Estimated by a model fitted to DFT

At the estimated HSE06 level, B replacing a N atom paired with a Cl interstitial in h-BN (space group P63/mmc) shows an energy gain upon B_N(0) + Cl_i(+1) → B_N–Cl_i(+1) of 2.03 eV.
At the estimated HSE06 level, the La_Al-Nb_Al complex in alpha-Al2O3 (space group R-3c) (remark: shallow levels aren't counted) shows a ε(+3/+2) above the valence band maximum of 0.14 eV.